crystal	functional	remark	conduction-band edge of In0.0625Al0.9375P above that of GaP0.3125Sb0.6875 [eV]
GaP0.3125Sb0.6875/In0.0625Al0.9375P heterojunction grown on GaAs(001)	ML-HSE06 + SOC	this method failed a lab check	-0.49